Estimates, from a fitted model

ML-estimated formation enthalpy per atom [eV/atom]:
intermetallic TaPd₈ = -0.28
Au1 Br4 Cs1 = -0.88
AgCuS2 = -0.20
Cu8SnTe6 = -0.17
Na₂PdBr₄ (sodium palladium bromide) = -1.27
MnPbF₄ (manganese lead fluoride) = -2.63
Ca₂MnMoO₆ (calcium manganese molybdenum oxide) = -2.67
Ga13 P1 (Fm3̄c) = -0.08
TlBr3 = -0.58
intermetallic YbAlIn₆Ni₄ = -0.36
Cs5 F15 Ge1 Sn3 = -2.75
NaMnO4 = -1.36
Tl₂C (thallium carbide) = 0.76
Na3 Pb2 Re3 S20 Sc4 = -1.10
intermetallic Bi₂Ru₃ = 0.18
RbSnBr5 = -1.19
Fe2 Sb1 = 0.02
NaZn₂O₂ (sodium zinc oxide) = -1.60
Bi1 Te2 Tl3 (I4₁32) = -0.26
SrCuLa₂Se₅ (strontium copper lanthanum selenide) = -1.88
Li₂Mn₂BiF₉ (lithium manganese bismuth fluoride) = -2.83
K₂RuF₆ (potassium ruthenium fluoride) = -2.57
Nd5Tl3 = -0.47
Au2 Mn1 Si1 = -0.16